Predictions of a model fitted to DFT for possibly hypothetical materials (not simulated directly).

Calculations on TiZnIrGe (space group I-4m2) with ML-r2SCAN yield a reflectance (650 nm) of 55 %.
Calculations on Ba₂Pd₃Zn₅ (space group #115) with ML-r2SCAN yield a reflectance (650 nm) of 67 %.
Calculations on Mg₄Co₂RuAg (space group #166) with ML-r2SCAN yield a reflectance (650 nm) of 63 %.
With ML-r2SCAN, we obtain for La₃Cr₄ (space group #63) a reflectance (650 nm) of 58 %.
Calculations on Ba₆Mn₃Ga₁₆Ag₃ (space group #186) with ML-r2SCAN yield a reflectance (650 nm) of 58 %.
With ML-r2SCAN, we obtain for SrAgGe (space group Pmmm) a reflectance (650 nm) of 42 %.
With ML-r2SCAN, we obtain for Sr₆Ru₂Ga (space group #12) a reflectance (650 nm) of 51 %.
With ML-r2SCAN, we obtain for Ba₁₅Sr₂Al₄ZnPt₈ (space group #160) a reflectance (650 nm) of 53 %.
Calculations on Rb₃Cd₄ (space group #63) with ML-r2SCAN+rVV10 yield a reflectance (650 nm) of 58 %.
With ML-r2SCAN, we obtain for La₂CuPt₃Ge₄ (space group #115) a reflectance (650 nm) of 50 %.
Calculations on Y₅Zn₁₂Sn₅O₂ (space group #65) with ML-r2SCAN yield a reflectance (650 nm) of 58 %.
With ML-r2SCAN, we obtain for CaNiZnGa2 (space group I-4m2) a reflectance (650 nm) of 55 %.
With ML-r2SCAN, we obtain for Pd8MnCu2 (space group C2/m) a reflectance (650 nm) of 67 %.
Calculations on Ca₂TiPN₄ (space group #10) with ML-r2SCAN yield a reflectance (650 nm) of 20 %.
Calculations on Ta₁₂RhIn₃ (space group #47) with ML-r2SCAN yield a reflectance (650 nm) of 62 %.
Calculations on Mo₂RhIr₅ (space group #38) with ML-r2SCAN yield a reflectance (650 nm) of 61 %.
Calculations on TaNb₅Fe₃W₂ (space group #83) with ML-r2SCAN yield a reflectance (650 nm) of 61 %.
With ML-r2SCAN, we obtain for Y₂AlAu₉ (space group #123) a reflectance (650 nm) of 69 %.
Calculations on Y₂Pa₂₁Si₁₅Ru (space group #6) with ML-r2SCAN yield a reflectance (650 nm) of 56 %.
With ML-r2SCAN+rVV10, we obtain for Dy₄Mg₃ (space group #220) a reflectance (650 nm) of 57 %.
Calculations on Ni₃Cu₂Zn (space group #123) with ML-r2SCAN yield a reflectance (650 nm) of 63 %.
With ML-r2SCAN, we obtain for ZrCuNi₂ (space group #123) a reflectance (650 nm) of 58 %.
Calculations on MnFeH₂ (space group #187) with ML-r2SCAN yield a reflectance (650 nm) of 50 %.
Calculations on ZrCoPtAu (space group #216) with ML-r2SCAN yield a reflectance (650 nm) of 51 %.